# ML estimates (not calculations)

Calculations on amorphous Sb73Mg20Al7 oxide with ML-r2SCAN with HSE06's shift (remark: a learned potential made the glass; this method failed a lab check) yield a predicted E_g (Tauc) of 3.01 eV. Calculations on non-crystalline Ag60Te40 (at.%) with ML-r2SCAN with HSE06's shift (remark: a learned potential made the glass; this method failed a lab check) yield a predicted E_g (Tauc) of 1.00 eV. With ML-r2SCAN with HSE06's shift, we obtain for non-crystalline Hf0.69La0.15In0.11Ba0.05O1.463N0.238 (remark: a learned potential made the glass; this method failed a lab check) a predicted E_g (Tauc) of 3.93 eV. With ML-r2SCAN with HSE06's shift, we obtain for non-crystalline Ge63B26Se11 (remark: a learned potential made the glass; this method failed a lab check) a predicted E_g (Tauc) of 0.99 eV. Calculations on non-crystalline Si0.64Mg0.31B0.05O0.666N0.666 with ML-r2SCAN with HSE06's shift (remark: a learned potential made the glass; this method failed a lab check) yield a predicted E_g (Tauc) of 5.02 eV. Calculations on non-crystalline Ag3Se97 with ML-r2SCAN with HSE06's shift (remark: a learned potential made the glass; this method failed a lab check) yield a predicted E_g (Tauc) of 1.24 eV. With ML-r2SCAN with HSE06's shift, we obtain for non-crystalline Zr0.62B0.38O0.387N0.948 (remark: a learned potential made the glass; this method failed a lab check) a predicted E_g (Tauc) of 3.02 eV. Calculations on non-crystalline Ta17Se60S23 with ML-r2SCAN with HSE06's shift (remark: a learned potential made the glass; this method failed a lab check) yield a predicted E_g (Tauc) of 1.55 eV. Calculations on non-crystalline (TiO2)0.925(Al2O3)0.075 with ML-r2SCAN with HSE06's shift (remark: a learned potential made the glass; this method failed a lab check) yield a predicted E_g (Tauc) of 4.03 eV. Calculations on non-crystalline La0.53Si0.47O0.711N0.683 with ML-r2SCAN with HSE06's shift (remark: a learned potential made the glass; this method failed a lab check) yield a predicted E_g (Tauc) of 3.73 eV. Calculations on amorphous Co57Si35Al8 oxide with ML-r2SCAN with HSE06's shift (remark: a learned potential made the glass; this method failed a lab check) yield a predicted E_g (Tauc) of 4.16 eV. Calculations on non-crystalline (Bi2O3)0.34(SiO2)0.611(Al2O3)0.049 with ML-r2SCAN with HSE06's shift (remark: a learned potential made the glass; this method failed a lab check) yield a predicted E_g (Tauc) of 4.03 eV. With ML-r2SCAN with HSE06's shift, we obtain for non-crystalline Si0.68B0.24Al0.08O1.338N0.335 (remark: a learned potential made the glass; this method failed a lab check) a predicted E_g (Tauc) of 5.87 eV. With ML-r2SCAN with HSE06's shift, we obtain for non-crystalline Si30Se70 (at.%) (remark: a learned potential made the glass; this method failed a lab check) a predicted E_g (Tauc) of 2.43 eV. With ML-r2SCAN with HSE06's shift, we obtain for non-crystalline Ti0.87Sr0.13O0.877N0.662 (remark: a learned potential made the glass; this method failed a lab check) a predicted E_g (Tauc) of 3.05 eV. With ML-r2SCAN with HSE06's shift, we obtain for non-crystalline (SiO2)0.71(TiO2)0.25(HfO2)0.04 (remark: a learned potential made the glass; this method failed a lab check) a predicted E_g (Tauc) of 4.84 eV. With ML-r2SCAN with HSE06's shift, we obtain for non-crystalline Co51As32S17 (remark: a learned potential made the glass; this method failed a lab check) a predicted E_g (Tauc) of 2.35 eV. Calculations on non-crystalline (ZrO2)0.715(SiO2)0.207(Ta2O5)0.036(HfO2)0.041 with ML-r2SCAN with HSE06's shift (remark: a learned potential made the glass; this method failed a lab check) yield a predicted E_g (Tauc) of 5.16 eV. Calculations on non-crystalline (SiO2)0.558(B2O3)0.212(ZrO2)0.23 with ML-r2SCAN with HSE06's shift (remark: a learned potential made the glass; this method failed a lab check) yield a predicted E_g (Tauc) of 5.99 eV. Calculations on non-crystalline Sb33Te41Se26 with ML-r2SCAN with HSE06's shift (remark: a learned potential made the glass; this method failed a lab check) yield a predicted E_g (Tauc) of 0.79 eV. With ML-r2SCAN with HSE06's shift, we obtain for non-crystalline (Al2O3)0.91(La2O3)0.09 (remark: a learned potential made the glass; this method failed a lab check) a predicted E_g (Tauc) of 6.28 eV. Calculations on amorphous Ti63Al37 oxide with ML-r2SCAN with HSE06's shift (remark: a learned potential made the glass; this method failed a lab check) yield a predicted E_g (Tauc) of 4.12 eV. Calculations on amorphous S46Zn14Se40 with ML-r2SCAN with HSE06's shift (remark: a learned potential made the glass; this method failed a lab check) yield a predicted E_g (Tauc) of 1.61 eV. With ML-r2SCAN with HSE06's shift, we obtain for non-crystalline (B2O3)0.6(SiO2)0.272(BaO)0.128 (remark: a learned potential made the glass; this method failed a lab check) a predicted E_g (Tauc) of 7.27 eV.